{"formula": "K7Co2B4C13N15", "sg": "P1", "xc": "ML-r2SCAN meta-GGA", "static ε_r": 5.5}
{"formula": "Ba7Zr(BO3)6", "sg": "R-3", "xc": "ML-r2SCAN meta-GGA", "static ε_r": 12}
{"formula": "Fr4CuSi2O7", "sg": "P-1", "xc": "ML-r2SCAN meta-GGA", "static ε_r": 8}
{"formula": "C19H14N2O4", "sg": "P-1", "xc": "ML-r2SCAN meta-GGA", "static ε_r": 4.3}
{"formula": "AlO", "sg": "P2_1/c", "xc": "ML-r2SCAN meta-GGA", "static ε_r": 7}
{"formula": "SmAgTe2", "sg": "P-42_1m", "xc": "ML-r2SCAN and r2SCAN+rVV10", "static ε_r": 18}
{"formula": "BaSrMgSbP", "sg": "Cmc2_1", "xc": "ML-r2SCAN and r2SCAN+rVV10", "static ε_r": 15}
{"formula": "MgZn7Cd2SnSe12", "sg": "I-4", "xc": "ML-r2SCAN and r2SCAN+rVV10", "static ε_r": 10}
{"formula": "K2B2O3F2", "sg": "C2/m", "xc": "ML-r2SCAN meta-GGA", "static ε_r": 5.1}
{"formula": "K5Bi5Se4S6", "sg": "P-1", "xc": "ML-r2SCAN meta-GGA", "static ε_r": 46}
{"formula": "LiClO4", "sg": "Cmcm", "xc": "ML-r2SCAN meta-GGA", "static ε_r": 6.3}
{"formula": "K2LiPO4", "sg": "P-3m1", "xc": "ML-r2SCAN meta-GGA", "static ε_r": 7}